A fitted model's guesses for possibly hypothetical materials (not simulated directly).

[ML-HSE06 on a learned potential's paths] AgH₃Zn₅O₃S (space group P1̄), v_Ag migration, ion charge: 1, path: the easiest: activation barrier for hopping = 0.6 eV
[ML-r2SCAN+rVV10 with HSE06 band edges] CuGaTeSe (space group Cc), Sb incorporated on the Te sublattice (Sb_Te) (remark: further charges may be stable): ε(0/-) − Ev = 0.1 eV
[ML-HSE06] MgSe2 (space group Pa-3), Br on Se's site (remark: further charges may be stable): ε(+/0) − Ev = 0.6 eV
[ML-HSE06 + SOC] AlGaN (Al content 25%)/InAlN (In content 37.5%) heterojunction on a (0001) AlN substrate (remark: this method failed a lab check): ΔEv (first layer relative to the second layer) = -0.3 eV